None of the values below was calculated or measured; each is a machine-learned estimate of what the named method would yield. Some random noise has been added.

The estimated HSE06 interstitial binding energy (relative to the existing neutral cluster and a distant neutral interstitial, positive if bound) for an extra F atom between lattice sites held at the vacancy-centred Sb4V cluster in diamond cubic Si is 0.6 eV.
Method: estimated HSE06; property: E_bind (neutral pair from neutral constituents, energy cost of separating the pair); structure: interstitial Au next to interstitial Co in diamond cubic Si (Fd-3m); value: about 1.1 eV.
The table lists the estimated HSE06 binding energy (positive if they attract) (between neutral defects) for an As atom occupying a Ge lattice site paired with an O atom occupying a Ge lattice site in zinc blende SiGe (alloy with ordered site occupancy) as 0.4 eV.
The estimated HSE06 number for the binding energy for neutral defects (energy cost of separating the pair) of a vanadium substitutional adjacent to a Ru interstitial in diamond-cubic Ge (Fd-3m, cubic) is 1.65 eV.
For the Eb (neutral pair from neutral constituents, energy cost of separating the pair) for As on Si's site next to interstitial O in zinc-blende SiGe (F-43m, an ordered alloy), the estimated HSE06 value is 0.5 eV.
With estimated HSE06, the binding energy E$_b$ for neutral defects (energy cost of separating the pair) for an Au–Zr defect pair ($\mathrm{Au_{Si}}$–$\mathrm{Zr_{Si}}$) in zinc-blende SiGe (ordered alloy structure) is about 0.70 eV.
With exchange and correlation described by estimated HSE06, the binding energy (positive if they attract) (between neutral defects) for interstitial sodium complexed with a substitutional lithium dopant ($\mathrm{Na_{i}}$–$\mathrm{Li_{Si}}$) in diamond cubic elemental silicon (Fd$\bar{3}$m, #227) is about 2.0 eV.
